These calculated values have been blurred a little, so none is exact

We ran approximate HSE06 on Ca at a site normally held by Zr in the first coordination shell of a vacancy on the O sublattice in monoclinic ZrO2 in P21/c (remark: the host may rearrange around Ca_Zr–v_O(+2); a lower state of Ca_Zr–v_O(+2) may be missing; the host may rearrange around Ca_Zr(0)) and found that its binding energy for E_F pinned at the host's own trapped hole's level is 1.23 eV.
We ran approximate HSE06 on O on the C sublattice and one O atom in place of a host C atom side by side in diamond and found that its (+1/0) level measured from the valence band maximum is 2.24 eV.
We ran approximate r2SCAN on Ta on Au moving with a neighbouring V_Au in Au in Fm-3m (fcc) and found that its migration barrier (in all three dimensions) is 1.95 eV.
When F substituting for O paired with an interstitial O atom at nearest-neighbour distance in HfO2 in Pca21 is calculated with approximate HSE06 (remark: the host may rearrange around F_O–O_i(-3)), the energy released by the reaction F_O(-1) + O_i(-2) → F_O–O_i(-3) is 0.9 eV.